{"formula": "Sc23In12Ag3P2Se6", "sg": "C2/m, no. 12", "xc": "ML-r²SCAN", "room-temperature resistivity [μΩ cm]": 108}
{"formula": "4H-SiC (0001) with an ErPt3 overlayer", "xc": "ML-r²SCAN", "energy per unit interface area [J/m^2]": 1.13}
{"formula": "Si0.15As0.19Te0.38Se0.13S0.15 glass", "xc": "ML-r2SCAN+D3", "remark": "a learned potential made the glass", "predicted band gap excluding tail states [eV]": 1.41}
{"formula": "monolayer MoSSe (Se side down) on Sb(0001)", "xc": "ML-r2SCAN+rVV10", "W_ad (unrelaxed) [J/m^2]": 0.24}
{"formula": "non-crystalline Hf0.62Co0.33B0.05", "xc": "ML-r²SCAN", "remark": "a learned potential made the glass", "ρ [g/cm3]": 12.91}
{"formula": "P21/c ZrO2(110) on Pm-3m PbTiO3(100)", "xc": "ML-r2SCAN+rVV10 with HSE06 band edges", "band offset VBM(ZrO2) − VBM(PbTiO3) [eV]": -0.86}
{"formula": "PbSnBr4", "sg": "P2/m, no. 10", "xc": "ML-HSE", "predicted band gap [eV]": 2.84}
{"formula": "Nd2Ir3Ge5", "sg": "Ibam, no. 72", "xc": "ML-r²SCAN", "ω_p [eV]": 2.50}
{"formula": "amorphous Si14As11Te75", "xc": "ML-HSE", "remark": "a learned potential made the glass", "predicted band gap excluding tail states [eV]": 1.41}
{"formula": "amorphous Ge6P10Se50S34", "xc": "ML-r2SCAN with HSE06's shift", "remark": "a learned potential made the glass; this method failed a lab check", "predicted optical band gap E_g from the Tauc plot [eV]": 1.83}
{"formula": "α-In2Se3 monolayer (tetrahedral In down) on a 1T-TaSe2 electrode", "xc": "ML-r2SCAN+rVV10 with HSE06 band edges", "remark": "this method failed a lab check", "n-type SBH [eV]": 0.92}
{"formula": "GeSb2Te4 (0001)/BaSrTi2O6 (110) [perovskite (100)] stack", "xc": "ML-r2SCAN+rVV10", "remark": "this method failed a lab check", "work of separation [J/m^2]": 0.38}
{"formula": "Mg2VO5", "sg": "Pmc2_1, no. 26", "xc": "ML-r²SCAN", "shear modulus μ [GPa]": 37.9}
{"formula": "KClO4", "sg": "Pnma", "xc": "ML-r2SCAN+U and HSE06", "ε_inf": 2.15}
{"formula": "Hf0.55W0.37Mg0.08O2.29 glass", "xc": "ML-r2SCAN+rVV10", "remark": "a learned potential made the glass", "ρ [g/cm3]": 7.34}
{"formula": "Te3Ga2", "sg": "P4/mmm, no. 123", "case": "(110)-oriented surface", "xc": "ML-r²SCAN", "work function [eV]": 4.83}
{"formula": "amorphous Si60Sc26Sr14 oxynitride with 22% N", "xc": "ML-r²SCAN", "remark": "a learned potential made the glass", "formation energy per atom (ΔE_f) [eV atom⁻¹]": -2.74}
{"formula": "NiMnTe4", "sg": "P2/m", "case": "neutral Te vacancy, Te-rich", "xc": "ML-r²SCAN", "formation enthalpy [eV]": 1.17}
{"formula": "Si0.89Al0.11O1.94 glass", "xc": "ML-r2SCAN+rVV10", "remark": "a learned potential made the glass", "Young's modulus (Y) [GPa]": 71}
{"formula": "Mn10Si7", "sg": "P-31m", "case": "(0001) surface", "xc": "ML-r²SCAN", "work function [eV]": 3.95}
{"formula": "amorphous Si61La15Ti15Co9 oxide", "xc": "ML-r2SCAN+rVV10", "remark": "a learned potential made the glass", "formation energy per atom (E_form) [eV atom⁻¹]": -3.07}
{"formula": "GaSb–GaP0.125As0.875 heterointerface, pseudomorphic on GaSb(110)", "xc": "ML-HSE06 + spin-orbit coupling", "remark": "this method failed a lab check", "band offset CBM(GaAs0.875P0.125) − CBM(GaSb) [eV]": -0.93}
{"formula": "Si–Zn0.5Mg0.5S0.5Se0.5 heterointerface, pseudomorphic on Ge(110)", "xc": "ML-HSE06 + spin-orbit coupling", "remark": "this method failed a lab check", "band offset CBM(Zn0.5Mg0.5S0.5Se0.5) − CBM(Si) [eV]": 0.38}
{"formula": "Co (cobalt)", "sg": "Fm-3m, no. 225", "case": "dilute Te dopant", "xc": "ML-r²SCAN", "solution enthalpy referenced to the pure solute element [eV]": 1.35}
{"formula": "amorphous ZrO2 covered by Sc3Nb, with 2 O/nm² at the interface", "xc": "ML-r²SCAN", "remark": "a learned potential made the glass; this method failed a lab check", "effective work function of the metal on the dielectric [eV]": 3.52}
{"formula": "BeBaS2", "sg": "R-3m, no. 166", "xc": "ML-HSEsol", "ε_inf": 4.09}
{"formula": "Sn2O3F2", "sg": "P-1", "case": "at 300 K", "xc": "ML-r²SCAN", "κ_lat without phonon-isotope scattering [W/(m·K)]": 8.2}
{"formula": "BaPtGaAs2", "sg": "I4mm, no. 107", "xc": "ML-r²SCAN", "ω_p [eV]": 4.13}
{"formula": "Bi(0001) on Mo2C(111) (ζ-Fe2N structure)", "xc": "ML-r2SCAN+rVV10", "remark": "this method failed a lab check", "work of separation [J/m^2]": 1.86}
{"formula": "La2MnCuN", "sg": "P4/mmm, no. 123", "case": "neutral N vacancy (VN), nitrogen-rich environment", "xc": "ML-r²SCAN", "formation enthalpy [eV]": 3.50}
{"formula": "F-43m GaP(110) on Fd-3m C(111)", "xc": "ML-r2SCAN+rVV10", "remark": "this method failed a lab check", "work of separation [J/m^2]": 3.36}
{"formula": "VGeAs", "sg": "P4/nmm, no. 129", "xc": "ML-r²SCAN", "ω_p [eV]": 1.79}